Estimated by a model fitted to DFT

When rhombohedral arsenic(0001) deposited on fcc lead(110) is calculated with estimated r²SCAN+rVV10, the work of separation is 0.56 J/m².
When tetragonal VNi3(112) deposited on trigonal SrMg2As2(0001) is calculated with estimated r²SCAN+rVV10 (remark: this method failed a lab check: work of separation), the work of separation is 1.85 J/m².
When α-Ga(111) deposited on Td-WTe2(001) is calculated with estimated r²SCAN+rVV10, the work of separation is 0.57 J/m².
We ran estimated r²SCAN+rVV10 on P-3m1 HfTe2(0001) on I4/m Ti4O5(100) and found that its work of separation is 1.27 J/m².
When Fm-3m K2O(111) on P-3m1 MgBr2(0001) is calculated with estimated r²SCAN+rVV10, the work of separation is 0.19 J/m².
We ran estimated r²SCAN+rVV10 on Sc(0001) on TaB(111) (CrB structure) (remark: this method has passed no lab check, and failed one on pairs that react) and found that its work of separation is 4.12 J/m².
We ran estimated r²SCAN+rVV10 on the palladium silicide (11−21)/indium(101) interface (remark: this method has passed no lab check, and failed one on pairs that react) and found that its work of separation is 1.82 J/m².
We ran estimated r²SCAN+rVV10 on hexagonal Hf5Ge3(10-10) deposited on rock-salt potassium hydride (100) (remark: this method failed a lab check: work of separation) and found that its work of separation is 1.1 J/m².
When Pm-3m Sc3InN(100) on I4/mmm ZrH2(112) is calculated with estimated r²SCAN+rVV10, the work of separation is 2.08 J/m².
We ran estimated r²SCAN+rVV10 on hexagonal InGaO3(0001) deposited on trigonal zirconium diselenide (0001) and found that its work of separation is 0.22 J/m².
We ran estimated r²SCAN+rVV10 on hexagonal Hf5Ge3(10-10) deposited on orthorhombic zirconium monosilicide (010) and found that its work of separation is 3.57 J/m².
When D022 NbGa3(001) deposited on tetragonal Ba2ZrO4(001) is calculated with estimated r²SCAN+rVV10 (remark: this method failed a lab check: work of separation), the work of separation is 0.72 J/m².
We ran estimated r²SCAN+rVV10 on Cmcm BaPd(111) on P4/nmm SnO(001) (remark: this method failed a lab check: work of separation) and found that its work of separation is 0.76 J/m².
We ran estimated r²SCAN+rVV10 on Pm-3m Cu3Au(100) on P4/nmm ThOTe(001) (remark: this method failed a lab check: work of separation) and found that its work of separation is 1.11 J/m².
We ran estimated r²SCAN+rVV10 on cubic rhodium silicide (110) deposited on cubic YPt3(110) and found that its work of separation is 3.93 J/m².
When cubic ScNiSb(110) deposited on hexagonal BaAgP(10-10) is calculated with estimated r²SCAN+rVV10, the work of separation is 1.18 J/m².